Cr2CoB2 in P4/mbm
functional: ML-DFT-r2SCAN
unscreened intraband plasma energy: 3.1 eV

Sr2Cu7Al3 in P2/m
functional: ML-DFT-r2SCAN
unscreened intraband plasma energy: 5.4 eV

Mg3YSr2F12 in R-3m, rhombohedral
functional: ML-DFT-r2SCAN
unscreened intraband plasma energy: 1.6 eV

TaCu4Co in F-43m
functional: ML-DFT-r2SCAN
unscreened intraband plasma energy: 2.2 eV

Pt2RuMg8 in C2/m, monoclinic
functional: ML-DFT-r2SCAN
unscreened intraband plasma energy: 4.5 eV

Pt5Cu4In4La4 in Pm, monoclinic
functional: ML-DFT-r2SCAN
unscreened intraband plasma energy: 3.1 eV

Sc3Te2S in P-3m1, trigonal
functional: ML-DFT-r2SCAN
unscreened intraband plasma energy: 3.2 eV

La6Cd23Bi in Fm-3m
functional: ML-DFT-r2SCAN
unscreened intraband plasma energy: 2.5 eV